Approximate values: calculated results with some random noise added.

In approximate HSE06, the transition level above valence band (+5/+4) associated with Cd on Ga's site next to P on N's site in wurtzite GaN (P63mc) (remark: Cd_Ga–P_N(+5) can rearrange into a lower defect; Cd_Ga–P_N(+5) may not be converged; Cd_Ga–P_N(+4) can rearrange into a lower defect; Cd_Ga–P_N(+4) may not be converged; Cd_Ga–P_N can rearrange into a lower defect) is about 0.46 eV.
This section concerns V_F-Y_Ca in calcium difluoride (CaF2) (Fm-3m), whose transition level above valence band (+2/+1) in approximate HSE06 is 6.6 eV.
For Cu_i-S_O in baddeleyite-type hafnium dioxide (remark: a level of S_O–Cu_i may be missing), the transition level above valence band (+4/+2) expected from approximate HSE06 is about 1.3 eV.
As for P on Si's site next to Ti on Hf's site in HfSiO4 (I41/amd), the transition level above valence band (-1/-2) with approximate HSE06 comes out at 5.87 eV.
The approximate HSE06 transition level above valence band (+1/0) for N_O-Al_In in bixbyite indium sesquioxide (Ia-3) is 2.16 eV.
For V_O-In_Hf in monoclinic hafnium dioxide, the transition level above valence band (-2/-3) at the approximate HSE06 level of theory is about 6.26 eV.
For the transition level above valence band (+1/0) for Ta_Hf-Al_Hf in ordered Hf0.5Zr0.5O2 (Pc, an ordered alloy), the approximate r2SCAN value is about 0.08 eV.
With approximate HSE06, the transition level above valence band (-1/-3) for V_Ga-Li_Zn in indium gallium zinc oxide (InGaZnO4) (P2/m, an ordered alloy) (remark: the host may rearrange around Li_Zn–v_Ga(-1); Li_Zn–v_Ga(-3) can rearrange into a lower defect; Li_Zn–v_Ga can rearrange into a lower defect) is 1.83 eV.
Result for Sr on La's site next to Y on La's site in hexagonal La2O3 (P-3m1) (remark: the host may rearrange around Sr_La–Y_La(+1)), approximate HSE06 level, transition level above valence band (+1/0): about 0.24 eV.
Entry for C_N-Al_B in h-boron nitride: approximate PBE0 transition level above valence band (+1/0) = about 1.51 eV.
If approximate HSE06 is used for Zn_In-Si_In in cubic indium sesquioxide, the resulting transition level above valence band (+1/0) is 1.14 eV.
Estimated transition level above valence band (0/-1) for B on Si's site next to N on O's site in α-quartz SiO2 (P3221) (approximate PBE0): about 3.8 eV.
We report the approximate r2SCAN transition level above valence band (+1/0) for V_N-Ge_Si in beta-trisilicon tetranitride (P63/m) as 1.50 eV.
Approximate HSE06 transition level above valence band (+2/0) for Si_Ga-F_O in beta-gallia (remark: F_O–Si_Ga(0) has rearranged away from the named sites; at or just beyond a band edge in HSE06): 4.4 eV.
The transition level above valence band (+1/-1) obtained with approximate HSE06 for V_O-Mg_Al in theta-aluminium oxide is 3.8 eV.
At the approximate HSE06 level, the transition level above valence band (+1/0) for O_N-C_Si in β-trisilicon tetranitride (P63/m) is 2.73 eV.
At the approximate HSE06 level, the transition level above valence band (+3/+1) for Ga_i-As_N in wurtzite gallium(III) nitride (P63mc) is about 1.8 eV.
Note on Zr_Sc-Zr_Sc in cubic scandium(III) oxide: transition level above valence band (0/-1) with approximate PBE0 is 5.8 eV.
